Machine-learning estimates, not calculations

Formula; Space group; Case; Functional; Remark; Result
monoclinic HfO2; P21/c; As_O-Sc_Hf pair; ML-predicted HSE06; shallow levels aren't counted; +4/+2 level, VBM-referenced 1.96 eV
β-Si3N4; P63/m; complex of a Ge atom occupying a Si site and a Cr_i interstitial; estimated HSE06; -; equilibrium binding energy at the valence band's top 0.01 eV
wurtzite AlN; -; one Sb atom in place of a host Al atom with one Ti atom in place of a host Al atom as its nearest neighbour; estimated HSE06; shallow levels aren't counted; E(-1/-2) − E_VBM 5.52 eV
ZrO2; -; +3 state of Al_int, tetragonal; ML-predicted r2SCAN; -; hopping barrier for long-range diffusion 2.19 eV
hexagonal GaN; -; substitutional W on the Ga site with Ag occupying one Ga site as its nearest neighbour; surrogate HSE06; -; defect-pair binding energy for Ag_Ga(-1) + W_Ga(+2) → Ag_Ga–W_Ga(+1) 2.31 eV
α-quartz SiO2; -; Sb substituting for Si directly beside the Re_Si substitutional defect; ML-HSE06; -; fixed-charge binding energy for Re_Si(+2) + Sb_Si(+1) → Re_Si–Sb_Si(+3) -1.53 eV
hexagonal La2O3; -; Ca on La's site next to F on O's site; ML-predicted HSE06; shallow levels aren't counted; 0/-2 charge-state transition energy above the VBM 5.12 eV
SiGe, ordered as zinc blende (the real alloy is random); -; Be on Ge's site next to Zn on Si's site; ML-predicted HSE06; -; neutral-state association energy 0.54 eV
zinc-blende CdTe; F-43m; K interstitial and the Ge_Cd substitutional defect side by side; ML-HSE06; -; binding energy of the complex formed via Ge_Cd(+2) + K_i(+1) → Ge_Cd–K_i(+3) -0.55 eV
theta-Al2O3; C2/m; H_i interstitial beside Ti in place of one Al atom; surrogate HSE06; -; energy lowering upon pairing, Ti_Al(+1) + H_i(+1) → Ti_Al–H_i(+2) -0.57 eV
rutile GeO2; P42/mnm; Na_Ge substitutional defect and Si substituting for O side by side; ML-estimated HSE06; -; complex binding energy, Na_Ge(-3) + Si_O(+1) → Na_Ge–Si_O(-2) 2.3 eV
zinc-blende GaAs; -; 1NN complex of the Ni_i defect with Si occupying one As site; ML-predicted HSE06; shallow levels aren't counted; 0/-1 thermodynamic level (from VBM) 0.57 eV
bulk 2H-WS2; -; interstitial Cr adjacent to the Ga-on-S substitution; ML-predicted HSE06; -; pair binding energy (Ga_S(0) + Cr_i(+1) → Ga_S–Cr_i(+1)) 1.64 eV
Si; -; C in interstitial configuration carrying total charge +2, diamond-cubic; ML-estimated HSE06; -; long-range migration barrier 0.92 eV
rhombohedral LaAlO3; -; F at an interstitial site directly beside Be at a site normally held by La; surrogate HSE06; shallow levels aren't counted; -1/-2 charge-state transition energy above the VBM 1.46 eV
TiO2; -; In(i) carrying total charge +1, rutile; ML-estimated HSE06; -; kinetic barrier to long-range diffusion 1.24 eV
zinc-blende BAs; -; substitutional C on the As site as a nearest neighbour of Ca substituting for B; estimated HSE06; shallow levels aren't counted; transition level above valence band (0/-1) 0.68 eV
fluorite CaF2; -; Al on the Ca site paired with a Cu interstitial; ML-predicted HSE06; -; binding energy (attraction positive) for Al_Ca(+1) + Cu_i(+2) → Al_Ca–Cu_i(+3) -0.15 eV
zircon-type HfSiO4; -; Mg_Hf-K_i pair; ML-estimated HSE06; -; charge-conserving binding energy for Mg_Hf(-2) + K_i(-1) → Mg_Hf–K_i(-3) -0.17 eV
cubic BN; -; hafnium at a boron site next to a chromium interstitial; ML-estimated HSE06; -; energy lowering upon pairing, Hf_B(0) + Cr_i(0) → Hf_B–Cr_i(0) 2.16 eV
rock-salt tantalum carbide; Fm-3m, No. 225; tantalum-vacancy-assisted migration of tantalum-site vanadium; surrogate r²SCAN; -; migration barrier 4.78 eV
tetragonal SrTiO3; I4/mcm; N at an interstitial site adjacent to one Se atom in place of a host O atom; surrogate HSE06; shallow levels aren't counted; (+7/+5) level measured from the valence band maximum 0.67 eV
HfZrO4; Pc; Mn migration by the interstitial mechanism, ordered ferroelectric, charge +2; estimated r2SCAN; -; migration barrier 2.18 eV
SnO; P4/nmm; migration of interstitial Fe, tetragonal, charge +3; ML-r2SCAN; -; migration barrier 0.67 eV
Cu2O; Pn-3m; cobalt migration by the interstitial mechanism, cuprite, charge +3; estimated r2SCAN; -; rate-limiting migration barrier 0.76 eV
garnet Y3Al5O12; -; interstitial As atom in charge state +3; surrogate r2SCAN; -; activation energy for migration 1.13 eV
bixbyite Y2O3; -; In on Y's site next to Si on Y's site; surrogate HSE06; -; association energy for In_Y(0) + Si_Y(-1) → In_Y–Si_Y(-1) 0.29 eV
ZrSiO4; I41/amd; Sb atom occupying a Zr site beside substitutional B on the Zr sublattice; estimated HSE06; shallow levels aren't counted; transition level above valence band (+2/+1) 0.2 eV
4H-SiC; P63mc; Li at an interstitial site and N at a site normally held by C on neighbouring sites; ML-predicted HSE06; -; binding energy for N_C(+1) + Li_i(-1) → N_C–Li_i(0) 1.18 eV
zinc-blende ZnTe; -; Be_i in charge state 0; ML-estimated HSE06; -; diffusion barrier 0.64 eV
diamond-cubic Ge; Fd-3m; Te on Ge's site next to interstitial O; estimated HSE06; -; charge-conserving binding energy for Te_Ge(+2) + O_i(0) → Te_Ge–O_i(+2) 0.11 eV
ZnSe; F-43m; As_Se–V_Se pair, q = -1, zinc-blende; estimated HSE06; -; migration barrier 2.39 eV